Properties predicted by machine learning for materials that may not exist.

formula, symmetry, functional, ε_inf
Ce3Hf2ZrN8, Imma, ML-DFT-r2SCAN, 11
Ca2Zn7SbI3N4, P-3, ML-r2SCAN and r2SCAN+rVV10, 6.6